Machine-learning estimates, not calculations

formula & space group & system & functional & remark & result \\
\hline
rutile TiO2 & - & interstitial iron next to an extra, interstitial lithium atom & surrogate HSE06 & shallow levels aren't counted & transition level above valence band (+4/+3) 1.03 eV \\
alpha-quartz SiO2 & P3221 & B-on-Si substitution immediately neighbouring Si occupying one O site & estimated HSE06 & shallow levels aren't counted & thermodynamic +4/+3 level above the valence band 0.51 eV \\
zinc-blende SiGe & - & nearest-neighbor pair of antimony substituting for silicon and substitutional gold on the silicon sublattice, an ordered alloy & ML-predicted HSE06 & shallow levels aren't counted & 0/-1 thermodynamic level (from VBM) 0.63 eV \\
HfZrO4 & Pc & interstitial Zr directly beside an extra Cu atom between lattice sites, an ordered alloy & surrogate HSE06 & shallow levels aren't counted & ε(-1/-2) − E_V 5.17 eV \\
2H-MoS2 & - & O_S-N_i complex & estimated HSE06 & shallow levels aren't counted & ε(+1/0) above the valence band maximum 0.68 eV \\
bixbyite In2O3 & - & complex of Mo replacing an In atom and Se substituting for O & estimated HSE06 & shallow levels aren't counted & +3/+2 ionization level above the VBM 1.59 eV \\
zircon, ZrSiO4 & - & Li on Si's site next to N on O's site & estimated HSE06 & shallow levels aren't counted & thermodynamic charge transition level (0/-2) from the valence band 2.91 eV \\
hafnon (HfSiO4) & - & single Mg atom replacing Hf as a nearest neighbour of an interstitial H atom & ML-estimated HSE06 & shallow levels aren't counted & transition level above valence band (+1/-1) 0.59 eV \\
monoclinic HfO2 & P21/c & complex of Te at a site normally held by O and a single Cu atom replacing Hf at nearest-neighbour separation & surrogate HSE06 & shallow levels aren't counted & -2/-3 ionization level above the VBM 3.43 eV \\
monoclinic ZrO2 & P21/c & Sc_Zr substitution next to interstitial chromium & estimated HSE06 & shallow levels aren't counted & position of the +2/+1 level above the VBM 2.19 eV \\
4H-SiC & - & single C atom replacing Si and one Cd atom in place of a host C atom on neighbouring sites & surrogate HSE06 & shallow levels aren't counted & transition level for +2/+1 relative to the VBM 0.27 eV \\
diamond cubic Si & Fd-3m & S-on-Si substitution and an extra Li atom between lattice sites on neighbouring sites & surrogate HSE06 & shallow levels aren't counted & E(+2/+1) − E_VBM 0.06 eV \\
alpha-quartz GeO2 & P3121 & Y replacing a Ge atom beside C replacing an O atom & ML-HSE06 & shallow levels aren't counted & ε(-2/-3) above the valence band maximum 5.27 eV \\
wurtzite AlN & - & Te on the N site beside Li on the Al site & surrogate HSE06 & shallow levels aren't counted & ε(+3/+2) − E_V 0.9 eV \\
alpha-BeO & - & interstitial Cr next to interstitial Fe & estimated HSE06 & shallow levels aren't counted & E(-1/-2) − E_VBM 8.51 eV \\
beta-Si3N4 & - & O_N-Sc_Si complex & estimated HSE06 & shallow levels aren't counted & transition level above valence band (-2/-4) 5.72 eV \\
zinc-blende ZnSe & F-43m & W_Zn-V_Zn complex & ML-estimated HSE06 & shallow levels aren't counted & transition level for -1/-2 relative to the VBM 2.29 eV \\
bulk hexagonal BN & - & La on B's site next to interstitial Cl & ML-HSE06 & shallow levels aren't counted & thermodynamic +3/+2 level above the valence band 0.01 eV \\
cubic GaP & - & barium at a gallium site paired with a vacant phosphorus site & surrogate HSE06 & shallow levels aren't counted & ε(+2/0) above the valence band maximum 0.53 eV \\
fluorite CaF2 & - & W_Ca-V_F pair & ML-HSE06 & shallow levels aren't counted & ε(+3/+2) above the valence band maximum 4.72 eV \\
ZnTe & F-43m & complex of Li replacing a Zn atom and a H interstitial & ML-predicted HSE06 & shallow levels aren't counted & 0/-2 level, VBM-referenced 1.64 eV \\